These calculated values have been blurred a little, so none is exact

α-Al2O3, Hf_Al-Si_Al complex | approximate HSE06 | binding energy (positive if they attract) (between neutral defects) 3.35 eV
wurtzite GaN, As at a N site paired with interstitial F | approximate HSE06 (remark: the host may rearrange around As_N–F_i(+1); As_N–F_i can rearrange into a lower defect; the host may rearrange around As_N–F_i(+3)) | depth of the +3/+1 level below the CBM 2.4 eV
Sc2O3 (Ia-3), C migration by the interstitial mechanism, bixbyite, charge +4 | approximate r2SCAN | energy barrier for diffusion (excluding formation) (in all three dimensions) 1.83 eV
InGaZnO4 (P2/m), Mg replacing a Zn atom next to Zn at a Ga site, an ordered alloy | approximate HSE06 | binding energy of the 0 complex 0.14 eV
bixbyite In2O3, complex of the O vacancy and a vacant O site | approximate HSE06 | binding energy (positive if they attract) (Fermi level at mid-gap) -1.46 eV
monoclinic ZrO2, missing oxygen atom | approximate HSE06 | transition level for 0/-1 relative to the VBM 4.68 eV
silicon, Sn on the Si sublattice directly beside the Ni interstitial | approximate HSE06 (remark: Sn_Si–Ni_i(0) is lower with its parts further apart) | defect-pair binding energy for Sn_Si(0) + Ni_i(0) → Sn_Si–Ni_i(0) -0.31 eV
beta-Si3N4 (P63/m), Si on N's site | approximate HSE06 | E_C − ε(+2/+1) 5.38 eV
monoclinic HfO2, first-neighbour pair formed by the Lu_Hf substitutional defect and Zr occupying one Hf site | approximate HSE06 | E(+1/0) − E_VBM 0.38 eV
HfZrO4 (Pc), complex of Ta on the Hf site and the Hf vacancy, an ordered alloy | approximate HSE06 (remark: v_Hf can rearrange into a lower defect) | binding energy associated with Ta_Hf(+1) + v_Hf(-2) → Ta_Hf–v_Hf(-1) 0.37 eV
4H-SiC, complex of O in place of one C atom and substitutional P on the C sublattice | approximate HSE06 | binding energy when E_F lies at the valence band's top -0.74 eV
B1 MgO, B_Mg-Sc_Mg complex | approximate HSE06 | binding energy when E_F lies at the valence band's top 0.51 eV